Estimates, from a fitted model

# ML-estimated electron effective mass [m₀]; ML-estimated θ_D [K]; ML-estimated volume modulus [gigapascals]; ML-estimated volume per atom [Å³]; ML-estimated band gap E_g [electron-volts]
cubic BeS4Tl2 (Fd-3m) | 0.34 180 36.4 23 1.83
Ba5Sb3 | 0.31 160 29.5 42 0.61
LiGa5S8 | 0.31 310 45.4 21 3.46
Sn0.3Si0.7 | 0.31 390 76 24 0.77
AgNdS2 | 0.45 250 66 22 2.15
orthorhombic Li2O3 (Cmc2_1) | 4.0 580 48.1 9.0 1.80
ClLuO4Y2 | 0.52 370 100 16.1 5.58
AgGa5S8 | 0.26 290 48.5 21 2.89
OTl | 0.56 160 59 17.6 1.43
Rb6Ce2ReCl18 | 25 160 16.1 30 2.29
LaS7SnTm3 | 0.77 270 70 23 1.78
Ni3S4Tl2 | 1.1 200 37.1 19.6 1.01
O7V | 4.2 280 14.8 14.3 2.21
As2HO8RbTi | 3.1 380 48.4 14.1 3.40
Al0.94B0.06Sb | 0.28 300 59 28 1.44
P2Rb2Sn | 0.37 180 20.7 34 1.64
Mg7MnTe8 | 1.0 200 38.3 31 2.96
AgBa3Se6 | 0.64 190 37.8 30 1.35
Lu2HgSe4 (Fd-3m) | 0.13 170 65 27 1.24
Sr3Zn5In2O11 (F-43m) | 0.30 380 121 13.2 3.05
Ho2S5Sn | 0.27 300 84 20 1.52
PbSe0.4O0.6 | 0.15 170 46.3 23 0.84
CoSb2.98Te0.02 | 0.54 310 96 23 0.26
CGe | 0.38 740 198 11.9 2.58
Al6Be4S14Zn | 0.57 500 90 16.8 4.05
Ga0.4B0.6N | 0.51 930 252 8.5 4.99
CrHg3O7Ta | 0.52 260 102 14.0 2.25
AsBr4F | 0.9 120 8.1 31 2.60
Br4Cr3CsS3 | 1.7 200 24.9 25 1.51
cubic SZn2 (Pn-3m) | 0.26 270 54 19.0 1.93
HfLa2NiO6 | 5.2 430 163 12.8 3.34
As6Se13W2 | 0.65 170 22.1 25 1.37